Surrogate-model predictions

Formula & Symmetry & Case & Functional & Remark & Result \\
\hline
4H-SiC & - & (Au_C–Ge_Si) defect complex & estimated HSE06 & shallow levels aren't counted & transition level below conduction band (+2/+1) 3.01 eV \\
cubic diamond (C) & - & (Ag_C–V_C) defect complex & surrogate HSE06 & - & binding energy (positive if they attract) (between neutral defects) 9.26 eV \\
B4 ZnO & - & (Re_Zn–Sr_Zn) defect complex & surrogate HSE06 & - & binding energy (positive if they attract) (Fermi level at the valence band's top) 0.02 eV \\
hexagonal La2O3 & P-3m1, trigonal & migration of the As interstitial, q=+1 & estimated r²SCAN & - & migration barrier 0.86 eV \\
α-quartz SiO2 & P3_221, trigonal & (Ca_Si–F_i) defect complex & ML-predicted HSE06 & - & binding energy (positive if they attract) (Ca_Si(0) + F_i(0) → Ca_Si–F_i(0)) 1.97 eV \\
alpha-Al2O3 & - & (Sb_Al–Zn_Al) defect complex & surrogate HSE06 & - & binding energy (positive if they attract) (Sb_Al(+2) + Zn_Al(0) → Sb_Al–Zn_Al(+2)) 0.2 eV \\
tetragonal ZrO2 & P4_2/nmc, tetragonal & migration of the W interstitial, q=0 & ML-predicted HSE06 & - & migration barrier 1.85 eV \\
zinc-blende SiGe & - & (P_Ge–Ni_i) defect complex, chemically ordered alloy & ML-predicted HSE06 & - & binding energy (positive if they attract) (P_Ge(+1) + Ni_i(0) → P_Ge–Ni_i(+1)) 0.06 eV \\
cuprite Cu2O & - & (Lu_Cu–W_Cu) defect complex & ML-predicted HSE06 & - & binding energy (positive if they attract) (between neutral defects) 0.55 eV \\
anatase TiO2 & I4_1/amd, tetragonal & migration of the Re interstitial, q=+4 & ML-predicted HSE06 & - & migration barrier 2.02 eV \\
zircon-type HfSiO4 & - & (Zr_Si–C_i) defect complex & surrogate HSE06 & - & binding energy (positive if they attract) (Zr_Si(0) + C_i(+4) → Zr_Si–C_i(+4)) 0.47 eV \\
w-AlN & - & (P_N–Li_i) defect complex & estimated HSE06 & shallow levels aren't counted & transition level above valence band (+2/+1) 0.48 eV \\